Machine-learning estimates, not calculations

monoclinic ZrO2 (space group No. 14), vacancy-mediated Ca diffusion on the Zr sublattice, -6 charge state by ML-predicted r²SCAN => migration barrier 2.45 eV
zinc blende GaAs (space group No. 216), interstitial P (P_i) diffusion, +3 charge state by ML-estimated HSE06 => migration barrier 1.28 eV
zinc blende ZnTe (space group No. 216), interstitial Al (Al_i) diffusion, +1 charge state by surrogate HSE06 => migration barrier 0.85 eV
β-Ga2O3 (space group C2/m), Cl on O's site next to Mo on Ga's site by surrogate HSE06 (remark: shallow levels aren't counted) => transition level above valence band (+2/+1) 2.57 eV
wurtzite AlN (space group P63mc), Cl on N's site next to Mn on Al's site by ML-predicted HSE06 (remark: shallow levels aren't counted) => transition level above valence band (0/-1) 5.29 eV
bulk 2H-WS2 (space group No. 194), interstitial Cu (Cu_i) diffusion, +2 charge state by estimated r²SCAN => migration barrier 0.68 eV
hexagonal La2O3 (space group P-3m1), Cu on La's site next to Ni on La's site by ML-HSE06 => binding energy (positive if they attract) (between neutral defects) 0.65 eV
3C-SiC (space group No. 216), interstitial W (W_i) diffusion, neutral by surrogate r²SCAN => migration barrier 2.11 eV
HfZrO4 (space group No. 7), pair made of Ge at the Hf position and a Zr-site vacancy (Ge_Hf–V_Zr), alloy in an ordered configuration by estimated HSE06 (remark: shallow levels aren't counted) => transition level above valence band (-2/-4) 1.91 eV
c-Si, pair made of a substitutional S atom and the vanadium interstitial by surrogate HSE06 (remark: shallow levels aren't counted) => transition level above valence band (+2/+1) 0.04 eV
zinc blende AlAs (space group No. 216), interstitial Ta (Ta_i) diffusion, neutral by ML-estimated r²SCAN => migration barrier 1.81 eV
diamond-cubic Ge (space group No. 227), pair made of a substitutional Se atom and a substitutional Si atom (Se_Ge–Si_Ge) by estimated HSE06 => binding energy (positive if they attract) (Se_Ge(+2) + Si_Ge(0) → Se_Ge–Si_Ge(+2)) -0.06 eV